A fitted model's guesses for materials that may not exist (not simulated directly).

When silver tungsten oxide (Pnnm, no. 58) is calculated with ML-r²SCAN, the E_f is -1.4 eV atom⁻¹.
When GaCr3As3 (P4/mmm) is calculated with ML-r²SCAN, the predicted VBM–CBM gap is 0.0 eV.
When the Hg0.625Zn0.375S0.8125Te0.1875/Zn0.0625Cd0.625Mg0.3125S heterojunction grown on Zn0.0625Cd0.9375S(110) is calculated with ML-HSE06 + spin-orbit coupling (remark: this method failed a lab check), the CBO (Zn0.0625Cd0.625Mg0.3125S relative to Hg0.625Zn0.375S0.8125Te0.1875) is 0.8 eV.
We ran ML-r²SCAN on AgMg(SO4)2 (P-1) and found that its me* is 13 m_e.
When GeS4Si (P1, no. 1) is calculated with ML-HSE, the electronic contribution to the dielectric constant is 4.9.
When the interface between Mo3Sn and amorphous SiO2 is calculated with ML-r²SCAN (remark: a learned potential made the glass), the work of separation W_sep without relaxation is 0.3 J/m2.
When the (0001) surface of Y4P2Se (R-3m) is calculated with ML-r²SCAN+rVV10, the E_surf is 1.1 J/m2.
We ran ML-r²SCAN+rVV10 on N2TeTh2 (01-11) (P-3m1, no. 164) and found that its VBM depth below vacuum is 4.3 eV.